Crystal	Functional	φBn [eV]
Pt3Sn(111) on SrSnO3(001) (orthorhombic perovskite structure)	ML-r2SCAN+rVV10 with HSE06 band edges	0.85
Zn(0001) on NaCl(110) (rock salt structure)	ML-r2SCAN+rVV10 with HSE06 band edges	2.83
CuZn(110) coating on yttrium orthovanadate (100) (zircon structure)	ML-r2SCAN+rVV10 with HSE06 band edges	0.36
aluminum(111) coating on indium tantalate (−111) (wolframite structure)	ML-r2SCAN+rVV10 with HSE06 band edges	1.34
iron(110) coating on yttrium orthosilicate (001) (X2 oxyorthosilicate structure)	ML-r2SCAN+rVV10 with HSE06 band edges	2.91
Ce(001) on KCl(001) (rock salt structure)	ML-r2SCAN+rVV10 with HSE06 band edges	1.26
Ga(010) on Sr2TiO4(001) (K2NiF4 structure)	ML-r2SCAN+rVV10 with HSE06 band edges	0.33
silver(111) coating on yttrium phosphate (100) (zircon structure)	ML-r2SCAN+rVV10 with HSE06 band edges	3.57
Ir(001) on KCl(001) (rock salt structure)	ML-r2SCAN+rVV10 with HSE06 band edges	3.19
rhenium(0001) coating on yttrium orthovanadate (110) (zircon structure)	ML-r2SCAN+rVV10 with HSE06 band edges	0.45
Cu3Au(111) coating on Sr-terminated strontium hafnate (010) (orthorhombic perovskite structure)	ML-r2SCAN+rVV10 with HSE06 band edges	2.83
aluminum(001) coating on magnesium fluoride (110) (rutile structure)	ML-r2SCAN+rVV10 with HSE06 band edges	2.36
indium(101) coating on boron oxide (01−11) (trigonal boria structure)	ML-r2SCAN+rVV10 with HSE06 band edges	2.67
aluminum(001) coating on silica(001) (α-cristobalite structure)	ML-r2SCAN+rVV10 with HSE06 band edges	2.78
Ba(110) on KCl(110) (rock salt structure)	ML-r2SCAN+rVV10 with HSE06 band edges	0.78
CuPd(110) coating on silica(101) (α-cristobalite structure)	ML-r2SCAN+rVV10 with HSE06 band edges	4.00
iron(110) coating on magnesium carbonate (10−14) (calcite structure)	ML-r2SCAN+rVV10 with HSE06 band edges	2.51
silver(111) coating on lithium oxide (110) (antifluorite structure)	ML-r2SCAN+rVV10 with HSE06 band edges	3.91
vanadium(110) coating on silica(101) (α-cristobalite structure)	ML-r2SCAN+rVV10 with HSE06 band edges	3.17
Pt(001) on BaWO4(101) (scheelite structure)	ML-r2SCAN+rVV10 with HSE06 band edges	3.26
rhodium(001) coating on lanthanum aluminate (10−10) (rhombohedral perovskite structure)	ML-r2SCAN+rVV10 with HSE06 band edges	2.40
rhodium(111) coating on strontium fluoride (111) (fluorite structure)	ML-r2SCAN+rVV10 with HSE06 band edges	3.92
lead(111) coating on potassium chloride (110) (rock salt structure)	ML-r2SCAN+rVV10 with HSE06 band edges	2.77
thallium(0001) coating on La-terminated lanthanum oxyorthosilicate (010) (X1 oxyorthosilicate structure)	ML-r2SCAN+rVV10 with HSE06 band edges	2.23
chromium(110) coating on Sr-terminated strontium stannate (010) (orthorhombic perovskite structure)	ML-r2SCAN+rVV10 with HSE06 band edges	-0.05
silver(111) coating on Sn-terminated calcium stannate (010) (orthorhombic perovskite structure)	ML-r2SCAN+rVV10 with HSE06 band edges	1.46
tungsten(110) coating on strontium molybdate (112) (scheelite structure)	ML-r2SCAN+rVV10 with HSE06 band edges	0.84
chromium(110) coating on ceria(111) (fluorite structure)	ML-r2SCAN+rVV10 with HSE06 band edges	0.61
cobalt(0001) coating on lithium oxide (111) (antifluorite structure)	ML-r2SCAN+rVV10 with HSE06 band edges	5.21
zinc(0001) coating on molybdenum trioxide (100) (molybdite structure)	ML-r2SCAN+rVV10 with HSE06 band edges	0.44
Ni(001) on ZnF2(110) (rutile structure)	ML-r2SCAN+rVV10 with HSE06 band edges	1.71
lead(001) coating on lanthanum oxyorthosilicate (−101) (X1 oxyorthosilicate structure)	ML-r2SCAN+rVV10 with HSE06 band edges	2.84